These calculated values have been blurred a little, so none is exact.

With exchange and correlation described by approximate r²SCAN, the unrelaxed work of separation for ZrO2 covered by largely disordered Ta3Ba, with 7 O/nm² at the interface (remark: a learned potential made the glass) is about 2.93 J/m².
The table lists the approximate r²SCAN+rVV10 unrelaxed work of separation for a PdBi2 contact to ML SnO as 0.26 J/m².
If you need the unrelaxed work of separation for an Ir (100) contact to ML MoSe2, approximate r²SCAN+rVV10 gives about 1.14 J/m².
For Al2O3 covered by largely disordered Mg, with 4.5 O/nm² at the interface (remark: a learned potential made the glass), the unrelaxed work of separation expected from approximate r²SCAN is 2.9 J/m².
With approximate r²SCAN, the unrelaxed work of separation for ZrO2 covered by crystalline CrNi, with 2 O/nm² at the interface (remark: a learned potential made the glass) is about 3.2 J/m².
For a system consisting of ZrO2 covered by Rh3Ti (remark: a learned potential made the glass), the approximate r²SCAN unrelaxed work of separation is about 2.2 J/m².
For SiO2 covered by Co3Ti (remark: a learned potential made the glass), we find the approximate r²SCAN unrelaxed work of separation to be about 1.7 J/m².
Note on ZrO2 covered by crystalline TaTi, with 7 O/nm² at the interface (remark: a learned potential made the glass): unrelaxed work of separation with approximate r²SCAN is 2.3 J/m².
In the approximate r²SCAN description of crystalline Nb3ScN4 on amorphous ZrO2 with 7 O/nm² between them (remark: a learned potential made the glass), the unrelaxed work of separation is about 4.18 J/m².
The unrelaxed work of separation that approximate r²SCAN assigns to ZrO2 covered by AlCu (remark: a learned potential made the glass) is 2.04 J/m².
Density functional theory with approximate r²SCAN+rVV10 puts the unrelaxed work of separation for a Fe (110) contact to ML SnS (remark: the sheet didn't stay whole) at 2.7 J/m².
Result for SiO2 covered by Cr3Nb (remark: a learned potential made the glass), approximate r²SCAN level, unrelaxed work of separation: 1.6 J/m².
Turning to ZrO2 covered by largely disordered CaMo, with 2 O/nm² at the interface (remark: a learned potential made the glass), the approximate r²SCAN unrelaxed work of separation amounts to 3.3 J/m².
